crystal; symmetry; method; direct-transition absorption coefficient α(589 nm) [per μm]
Na2LuWO4(PO4); Ibca; ML-r²SCAN shifted to the HSE06 gap; 0.0
Ge2H5IN6PbO; P21/c; ML-r²SCAN shifted to the HSE06 gap + SOC; 0.0